Estimates, from a fitted model

Each compound, then its ML-estimated CTE [10⁻⁶/K]
Sr₀.₉₄Gd₀.₀₆, 23.8
Hf₀.₉Zr₀.₁C₀.₉₄, 7.0
Ca4.94Nd0.06P3O12F (space group P63/m), 13.1
Ta₀.₁Nb₀.₉B₁.₉₇, 7.3
Mo(ClO)₂, 25.0
Li₁₉Ge₁₂, 26.0
NaPmZn₄, 20.7
TiHf₀.₉₇Zr₀.₀₃F₆.₅, 0.2